Within ML-r2SCAN, ScPdRh (F-43m, No. 216) is found to have an estimated bandgap of 0.00 eV.
Within ML-r2SCAN, NaSrI3 (R-3, No. 148) is found to have a ΔH_f of -1.75 eV/atom.
the Zn0.3125Cd0.6875Se–Al0.625Ga0.375As0.6875Sb0.3125 heterointerface, coherently strained to (001)-oriented InAs0.6875P0.3125 was studied in ML-HSE06 + SOC (remark: this method failed a lab check), where its E_c(Al0.625Ga0.375As0.6875Sb0.3125) - E_c(Zn0.3125Cd0.6875Se) equals 0.76 eV.
Within ML-r²SCAN+rVV10, ruthenium diantimonide (010) with a BaMg2P2 (0001) overlayer (remark: this method failed a lab check) is found to have a work of separation per unit area of 0.74 J/m2.
Within ML-r2SCAN, MnAuSe2 (R-3m, No. 166) is found to have a r2SCAN plasma frequency of 2.21 eV.
Within ML-r²SCAN+rVV10, the (120) ZnGeAs2 surface (Pna2_1, No. 33) is found to have an ionisation energy of 5.05 eV.
Al8As7P (F-43m) was studied in ML-r2SCAN, where its estimated bandgap equals 1.77 eV.
Within ML-r²SCAN+rVV10, CuInZrS3 (P2_1/m, No. 11) is found to have an effective mass of holes of 0.98 mₑ.
Within ML-GW (G₀W₀@HSE06), In8Ge2Sb4TeSe (I-42m, No. 121) is found to have an estimated bandgap of 0.35 eV.
47.5La2O3–33.3ZrO2–12.5Al2O3–6.7B2O3 glass (mol%) was studied in ML-r²SCAN+rVV10 (remark: a learned potential made the glass), where its formation energy equals -3.59 eV/atom.
Within an ML model of a dielectric-dependent hybrid + SOC, the β-Al0.5Ga1.5O3–β-Al0.25In0.25Ga1.5O3 heterointerface, coherently strained to (−201)-oriented β-Ga2O3 (remark: this method failed a lab check) is found to have an E_c(β-Al0.25In0.25Ga1.5O3) - E_c(β-Al0.5Ga1.5O3) of -0.23 eV.
Within ML-r2SCAN, Sr8AlCo6 (R-3, No. 148) is found to have an estimated bandgap of 0.00 eV.